1. (211) Ag2Cu6Au3 surface in Ibam: ML-r2SCAN meta-GGA work function 4.6 eV
2. VNi3P2Se10 in P2: ML-r2SCAN meta-GGA shear modulus 17 GPa
3. amorphous Bi43Ge36Te21 oxide: ML-r²SCAN+rVV10 (remark: a learned potential made the glass) density 6.5 g/cm³
4. Ba3ZrSnO7 in Imm2, at 300 K: ML-r²SCAN+rVV10 isotopically pure lattice thermal conductivity 4 W/(m K)
5. a-Y–Si–O (27.7 at.% Y, 10.2 at.% Si and 62 at.% O): ML-r²SCAN+rVV10 (remark: a learned potential made the glass) density 4.6 g/cm³
6. Ir3La gate electrode on amorphous Al2O3: ML-r2SCAN meta-GGA (remark: a learned potential made the glass; this method failed a lab check) effective work function 3.7 eV
7. amorphous Si72Ca24Al4 oxide: ML-r²SCAN+rVV10 (remark: a learned potential made the glass) Young's modulus 67 GPa
8. Sr3Cu3Zn2 in Cmcm: ML-r2SCAN meta-GGA predicted band gap 0.0 eV